Estimated by a model fitted to DFT

compound	method	remark	result
AgMg(110)–Ta-terminated Ta2AlC(0001) interface	ML-r2SCAN+rVV10	this method has passed no lab check, and failed one on pairs that react	work of interfacial separation per unit area 3.22 J/m^2
cubic V3Ge(110) on top of hexagonal Ru(10-11)	ML-r2SCAN+rVV10	-	interface separation energy 5.82 J/m^2
P213 CoSi(100) on P3121 B2O3(01-11)	ML-r2SCAN+rVV10	this method failed a lab check: work of separation	interface separation energy 0.34 J/m^2
hexagonal Be(0001) on top of cubic BaMoO3(110)	ML-r2SCAN+rVV10	-	interface separation energy 1.95 J/m^2
P-3m1 Sc2C(0001) on R-3c Ga2O3(0001)	ML-r2SCAN+rVV10	this method failed a lab check: work of separation	interface separation energy 2.8 J/m^2
tetragonal Sr2Nb5O9(001) on top of L21 Co2FeAl(110)	ML-r2SCAN+rVV10	-	interface separation energy 1.79 J/m^2
hexagonal Hf(10-10) on top of cubic Ca(100)	ML-r2SCAN+rVV10	-	interface separation energy 1.74 J/m^2
Pm-3m YZn(110) on R-3c Ni3C(01-12)	ML-r2SCAN+rVV10	-	interface separation energy 3.77 J/m^2
β′-TaRu(110) on top of orthorhombic BiF3(010)	ML-r2SCAN+rVV10	this method failed a lab check: work of separation	interface separation energy 2.12 J/m^2
CaCu5-type ThIr5(10-10) on top of orthorhombic Pd7Se4(110)	ML-r2SCAN+rVV10	-	interface separation energy 3.61 J/m^2
half-Heusler TaRuSb(110) on top of tetragonal InGaSb2(100) [zincblende (110)]	ML-r2SCAN+rVV10	-	interface separation energy 2.32 J/m^2
cubic InP(111)B on top of zinc-blende ZnTe(111)A	ML-r2SCAN+rVV10	-	interface separation energy 1.97 J/m^2
rock-salt InTe(100) on top of cubic YH2(111)	ML-r2SCAN+rVV10	-	interface separation energy 1.35 J/m^2
cubic Ir(111) on top of tetragonal LaCuOSe(102)	ML-r2SCAN+rVV10	this method failed a lab check: work of separation	interface separation energy 1.86 J/m^2
P63/mcm Ti5Si3(10-11) on Aem2 Ta3S2(010)	ML-r2SCAN+rVV10	-	interface separation energy 1.84 J/m^2
Zr(0001) on Mo-ended SrMoO3(001) (cubic perovskite structure)	ML-r2SCAN+rVV10	this method has passed no lab check, and failed one on pairs that react	work of interfacial separation per unit area 3.74 J/m^2
K(110)–Ta3N5(110) interface	ML-r2SCAN+rVV10	this method failed its lab check	work of interfacial separation per unit area 1.02 J/m^2
cubic Li2Se(111) on top of rhombohedral Bi2GeTe4(0001)	ML-r2SCAN+rVV10	-	interface separation energy 0.29 J/m^2
hexagonal Re(0001) on top of monoclinic BiSe2(100)	ML-r2SCAN+rVV10	this method failed a lab check: work of separation	interface separation energy 2.7 J/m^2
Fd-3m LaRh2(110) on Fm-3m PtIn2(110)	ML-r2SCAN+rVV10	-	interface separation energy 2.49 J/m^2
Pm-3m LaPb3(100) on Fm-3m GeTe(100)	ML-r2SCAN+rVV10	this method failed a lab check: work of separation	interface separation energy 1.09 J/m^2
CrB-type TaB(001) on top of hcp Er(0001)	ML-r2SCAN+rVV10	-	interface separation energy 3.69 J/m^2
tetragonal Pd4S(001) on top of cubic HfW2(100)	ML-r2SCAN+rVV10	-	interface separation energy 5.6 J/m^2
tetragonal TiAl(001) on top of cubic LaPb3(100)	ML-r2SCAN+rVV10	-	interface separation energy 2.58 J/m^2